A fitted model's guesses for known or invented materials (not first-principles results).

[ML-HSE06] NdPaBe6Ni3O13 (R3m) (remark: 4f levels left out): estimated energy band gap = 4.0 eV